At the ML-r²SCAN+rVV10 level, KRb2Na3P9 in No. 12 shows a CBM effective mass of 1.2 mₑ. At the ML-r²SCAN+rVV10 level, Rb2Co3Ge4Os3Au2 in Im-3m shows a formation enthalpy of 0.1 eV atom⁻¹.